Estimated by a model fitted to DFT

compound, symmetry, system, method, remark, result
wurtzite AlN, -, "molybdenum interstitial migration, q = +1", ML-estimated r²SCAN, -, migration barrier 2.07 eV
monoclinic O2Zr, -, "tantalum interstitial migration, q = +4", surrogate r²SCAN, -, migration barrier 2.36 eV
diamond (C), -, rhenium–germanium complex (Re_C–Ge_C), ML-estimated HSE06, -, pair binding energy (> 0 is attractive) for (Ge_C-Re_C)²⁺ formed from Ge_C⁰ + Re_C²⁺ -0.59 eV
Si2N2O, Cmc21, vacancy of N next to interstitial Si, ML-estimated HSE06, -, pair binding energy (> 0 is attractive) for (V_N-Si_i)⁺ formed from V_N⁰ + Si_i⁺ 4.71 eV
2H-S2W, -, rhenium–cadmium complex (Re_W–Cd_W), ML-estimated HSE06, -, pair binding energy (> 0 is attractive) for neutral defects 1.52 eV
θ-Al2O3, C2/m, vacancy–strontium complex (V_Al–Sr_Al), ML-estimated HSE06, -, pair binding energy (> 0 is attractive) for (Sr_Al-V_Al)²⁺ formed from Sr_Al⁺ + V_Al⁺ 1.85 eV
HfO2, Pca2_1, scandium–boron complex (Sc_Hf–B_Hf), ML-HSE06, -, pair binding energy (> 0 is attractive) for neutral defects 0.98 eV
bixbyite In2O3, Ia-3, tin–lanthanum complex (Sn_In–La_In), surrogate HSE06, shallow levels aren't counted, (2+/+) thermodynamic transition level above the valence band edge 0.14 eV